A fitted model's guesses for known or invented materials (not first-principles results).

According to ML-r²SCAN, a (10-1) slab of Sr<sub>3</sub>CaY<sub>2</sub>MgTi<sub>5</sub>O<sub>18</sub> (space group No. 11) has an ionization energy of 5.8 eV.
According to ML-r²SCAN, the neutral Vac<sub>N</sub> defect in SrHf<sub>4</sub>N<sub>6</sub> (space group No. 63) (nitrogen-rich environment) has a ΔE<sub>f</sub> of 2.9 eV.
According to ML-HSE06, InGaAlSb<sub>3</sub> (space group No. 44) has an estimated VBM–CBM gap of 0.9 eV.
According to ML-r²SCAN, a (010) slab of V<sub>2</sub>TiN (space group No. 63) has a surface formation energy of 2.7 J m-2.
According to ML-r²SCAN with HSE06 band edges, Li on β-Ga<sub>2</sub>O<sub>3</sub>(001) (remark: this method failed a lab check) has a Schottky barrier Φ<sub>n</sub> of -0.3 eV.
According to ML-HSE06+SOC, the In<sub>0.0625</sub>Ga<sub>0.9375</sub>As<sub>0.75</sub>P<sub>0.25</sub>/AlP heterojunction grown on GaAs(001) (remark: this method failed a lab check) has a valence band lineup (In<sub>0.0625</sub>Ga<sub>0.9375</sub>As<sub>0.75</sub>P<sub>0.25</sub> measured from AlP) of 0.8 eV.
At the ML-r²SCAN level, a (11-20) slab of CuSiAsSe (space group No. 156) shows a work function φ of 4.8 eV.
According to ML-r²SCAN, Ir4Zn3Al (space group P4/mmm) has a shear modulus G of 111 GPa.
According to ML-r²SCAN+rVV10, ScInN<sub>2</sub> (space group No. 166) has a bulk modulus K of 201 GPa.
According to ML-r²SCAN with HSE06 band edges, the C<sub>Te</sub> defect in Cu<sub>2</sub>Al<sub>2</sub>TeS<sub>3</sub> (space group No. 5) (at the defect's most favorable μ limit) (remark: further charges may be stable) has a formation energy for E<sub>F</sub> in the middle of the band gap of 2.6 eV.
According to ML-r²SCAN, Rb3Bi7O9S3 (space group P63) has a shear modulus G of 10 GPa.
At the ML-r²SCAN level, CaSm9B4C14 (space group P4/mmm) shows a formation energy from the elements of -0.4 eV atom⁻¹.
According to ML-r²SCAN, C9H12LiNO3 (space group P-1) has an estimated VBM–CBM gap of 3.6 eV.
At the ML-r²SCAN level, In and Zr on each other's sites in Zr5In3C (space group P63/mcm) (charge: 0) shows a site-exchange energy for two neighboring atoms of 2.1 eV.
According to ML-HSE06+SOC, the Ga<sub>0.9375</sub>Al<sub>0.0625</sub>N/In<sub>0.125</sub>Al<sub>0.875</sub>N heterojunction grown on GaN(0001) (remark: this method failed a lab check) has a conduction band lineup (Al<sub>0.875</sub>In<sub>0.125</sub>N measured from Al<sub>0.0625</sub>Ga<sub>0.9375</sub>N) of 0.6 eV.
At the ML-r²SCAN+rVV10 level, amorphous Ta54Ti29Hf17 oxide (remark: a learned potential made the glass) shows a density of 7.0 g/cm³.